# Values estimated by a neural network for real and hypothetical materials (not calculations)

Q: What does ML-r²SCAN give for Sc4Mg3Ag2 (C2/m)?
A: The G is 26.6 GPa.

Task: estimate the ML-r²SCAN result for Sr3Er2Be8SnIr2 (C2).
Answer: G 29.7 GPa

Q: What does ML-r²SCAN give for Mg7Rh2In2 (Immm)?
A: The G is 28.8 GPa.

Q: What does ML-r²SCAN give for Ni6RhCu (Cmmm)?
A: The G is 94 GPa.

Task: estimate the ML-r2SCAN+rVV10 result for Tl3In2O5(OLi)5 (Pnma).
Answer: G 51 GPa

Task: estimate the ML-r2SCAN+D4 result for Nb2S3I4 (C2).
Answer: G 8.0 GPa

Task: estimate the ML-r2SCAN+rVV10 result for CsNaGa2Sn4O8 (P2_1).
Answer: G 20.7 GPa

Q: What does ML-r²SCAN give for Na2Zn12Sb7 (P-6)?
A: The G is 18.3 GPa.